Rough figures, taken from calculations and perturbed at random.

If you need the work of separation for the Ruddlesden-Popper Ca3Ti2O7(100)/tetragonal TmOI(001) interface, approximate r2SCAN+rVV10 gives 0.13 J/m^2.
Note that the approximate r2SCAN+rVV10 work of separation for the InTeI homobilayer is about 0.3 J/m^2.
The approximate r2SCAN+rVV10 work of separation for F-43m ZnS(110) on I-42d SiO2(110) is about 1.14 J/m^2.
Note on the FeB-type ZrGe(110)/cubic ZnSe(110) interface (remark: this method failed a lab check: work of separation): work of separation with approximate r2SCAN+rVV10 is about 1.00 J/m^2.
Modelling the orthorhombic TiGe2(001)/zinc-blende ZnTe(110) interface (remark: this method failed a lab check: work of separation) with approximate r2SCAN+rVV10, one finds that the work of separation is 0.41 J/m^2.
The approximate r2SCAN+rVV10 work of separation for the tetragonal Rb2HgO2(001)/tetragonal AlGaAs2(001) [zincblende (100)] interface is 0.60 J/m^2.
In approximate r2SCAN+rVV10, the work of separation associated with the IrO2(101)–Pt(111) interface is 2.1 J/m^2.
Within the approximate r2SCAN+rVV10 approximation, the work of separation for the trigonal Ge2As2Te5(0001)/orthorhombic CaH2(001) interface takes the value 0.36 J/m^2.
System: R-3m Ti5Al2C3(0001) on Pm-3m LiTl(111); functional: approximate r2SCAN+rVV10; work of separation: about 2.3 J/m^2.
For a system consisting of the PbF2(110)–Os(0001) interface (remark: this method failed a lab check: a work of adhesion's change between two substrates), the approximate r2SCAN+rVV10 work of separation is 0.8 J/m^2.
The approximate r2SCAN+rVV10 result for the work of separation of the zinc blende-type BN(110)–Na(110) interface (remark: this method failed its lab check) is about 0.35 J/m^2.
For the monoclinic Ni3Sn4(001)/monoclinic Gd3BiO3(100) interface (remark: this method failed a lab check: work of separation), the work of separation expected from approximate r2SCAN+rVV10 is about 1.49 J/m^2.
The value we adopt for the approximate r2SCAN+rVV10 work of separation of P-6m2 WN(10-10) on Fm-3m Co2FeAl(100) is 3.31 J/m^2.
For Cmcm TiSi2(001) on P4/mbm Nb3Si2(100), the work of separation expected from approximate r2SCAN+rVV10 is 3.9 J/m^2.
The entry for the tetragonal Nb5Se4(110)/cubic LuS(100) interface records the approximate r2SCAN+rVV10 work of separation as 1.76 J/m^2.
Turning to the MgTiO3(0001)–Cu(001) interface (remark: this method failed a lab check: a work of adhesion's change between two substrates), the approximate r2SCAN+rVV10 work of separation amounts to 0.61 J/m^2.
Approximate r2SCAN+rVV10 predicts the work of separation for the rock-salt LiI(100)/hexagonal InGaO3(11-20) interface to be about 1.17 J/m^2.
The approximate r2SCAN+rVV10 data give the work of separation for the cubic TiNiSn(100)/triclinic Nb2Se9(001) interface as 2.11 J/m^2.
